{"compound": "monoclinic Ba3Pr2TiZnPdS11", "space_group": "C2/c", "method": "ML-r2SCAN", "high-frequency dielectric constant": 7.6}
{"compound": "monoclinic GdZr9CrTe3O28", "space_group": "P2_1", "method": "ML-HSE06", "high-frequency dielectric constant": 4.4}
{"compound": "tetragonal Y4Si2Te2SeO7", "space_group": "I4_1/amd", "method": "ML-HSE06", "high-frequency dielectric constant": 5.4}
{"compound": "monoclinic SrGeN2", "space_group": "P2_1/c", "method": "ML-r2SCAN", "r2SCAN-calculated ε_inf": 4.9}
{"compound": "orthorhombic KSmGeS4", "space_group": "P2_12_12_1", "method": "ML-r2SCAN and r2SCAN+rVV10", "high-frequency dielectric constant": 4.7}
{"compound": "monoclinic C6H16BrN", "space_group": "Cm", "method": "ML-r2SCAN", "r2SCAN-calculated ε_inf": 2.5}
{"compound": "cubic HBr (hydrogen bromide)", "space_group": "F-43m", "method": "ML-r2SCAN", "r2SCAN-calculated ε_inf": 2.8}
{"compound": "rhombohedral GeP2S6", "space_group": "R3", "method": "ML-HSE06", "high-frequency dielectric constant": 6.7}
{"compound": "trigonal Ba3Ge2TiO9", "space_group": "P-3m1", "method": "ML-r2SCAN", "high-frequency dielectric constant": 5.1}
{"compound": "triclinic KZnIn2Te3As3", "space_group": "P1", "method": "ML-r2SCAN", "r2SCAN-calculated ε_inf": 9}
{"compound": "orthorhombic V2W2O11", "space_group": "Pnma", "method": "ML-HSE06", "high-frequency dielectric constant": 4.8}
{"compound": "orthorhombic La2TmAlO6", "space_group": "Pnma", "method": "ML-r2SCAN", "r2SCAN-calculated ε_inf": 4.4}